Estimated by a model fitted to DFT

Task: estimate the ML-estimated hybrid DFT (HSE06) result for Ta on Hf's site next to interstitial Co in monoclinic HfO2 (P21/c) (remark: shallow levels aren't counted).
Answer: trap level E_t − E_v (+2/+3) 2.47 eV

Q: What does ML-estimated hybrid DFT (HSE06) give for Al on Si's site next to S on O's site in HfSiO4 (I41/amd) (remark: shallow levels aren't counted)?
A: The trap depth E_c − E_t (+3/+5) is 6.6 eV.

Task: estimate the estimated hybrid DFT (HSE06) result for a Cr interstitial defect paired with S incorporated on the Sb sublattice in cubic GaSb (remark: shallow levels aren't counted).
Answer: acceptor ionization energy (-1/0) 0.67 eV

Q: What does ML-estimated hybrid DFT (HSE06) give for a Cu interstitial defect paired with Ti incorporated on the Si sublattice in 4H-SiC (remark: shallow levels aren't counted)?
A: The acceptor ionization energy (-1/0) is 2.67 eV.

Task: estimate the surrogate DFT (r2SCAN) result for Taᵢ migration in Ga₂O₃ (C2/m, No. 12) (β-phase, q=+2).
Answer: migration barrier 1.13 eV

Task: estimate the ML-hybrid DFT (HSE06) result for Ga on Si's site next to interstitial C in α-quartz SiO2 (P3221) (remark: shallow levels aren't counted).
Answer: acceptor ionization energy (-1/0) 4.79 eV

Q: What does ML-hybrid DFT (HSE06) give for Sc incorporated on the Al sublattice paired with C incorporated on the Al sublattice in wurtzite AlN?
A: The association energy (> 0 is attractive) for C(Al)⁰ + Sc(Al)⁰ -> (C(Al)-Sc(Al))⁰ is 0.61 eV.

Q: What does estimated DFT (r2SCAN) give for Fᵢ migration in TiSrO₃ (I4/mcm, No. 140) (tetragonal, q=-1)?
A: The migration barrier is 1.11 eV.

Q: What does ML-estimated hybrid DFT (HSE06) give for S incorporated on the As sublattice paired with Hf incorporated on the Ga sublattice in zinc-blende GaAs (remark: shallow levels aren't counted)?
A: The trap level E_t − E_v (0/+2) is 1.04 eV.

Q: What does estimated hybrid DFT (HSE06) give for Ag on Cd's site next to Ag on Cd's site in zinc-blende CdTe (F-43m) (remark: shallow levels aren't counted)?
A: The acceptor ionization energy (-1/0) is 0.23 eV.

Q: What does ML-estimated hybrid DFT (HSE06) give for Ti on Al's site next to W on Al's site in α-Al2O3 (R-3c)?
A: The association energy (> 0 is attractive) for Ti(Al)⁺¹ + W(Al)⁺¹ -> (Ti(Al)-W(Al))⁺² is -0.22 eV.

Task: estimate the estimated DFT (r2SCAN) result for Crᵢ migration in ZnSe (F4̄3m, No. 216) (zinc-blende, q=0).
Answer: migration barrier 0.53 eV

Q: What does ML-predicted hybrid DFT (HSE06) give for a vanadium interstitial defect paired with P incorporated on the N sublattice in wurtzite GaN?
A: The association energy (> 0 is attractive) for P(N)⁰ + vanadiumᵢ⁺¹ -> (P(N)-vanadiumᵢ)⁺¹ is 0.42 eV.

Q: What does estimated hybrid DFT (HSE06) give for In incorporated on the B sublattice paired with Ga incorporated on the B sublattice in h-BN?
A: The association energy (> 0 is attractive) for E_F at midgap is -0.12 eV.

Q: What does ML-estimated hybrid DFT (HSE06) give for F incorporated on the Ge sublattice paired with B incorporated on the Ge sublattice in zinc-blende SiGe (F4̄3m, No. 216) (ordered alloy)?
A: The association energy (> 0 is attractive) for B(Ge)⁻¹ + F(Ge)⁻¹ -> (B(Ge)-F(Ge))⁻² is -0.04 eV.

Q: What does ML-estimated hybrid DFT (HSE06) give for a Cr interstitial defect paired with Be incorporated on the Ti sublattice in rutile TiO₂?
A: The association energy (> 0 is attractive) for Be(Ti)⁻² + Crᵢ⁺¹ -> (Be(Ti)-Crᵢ)⁻¹ is 0.74 eV.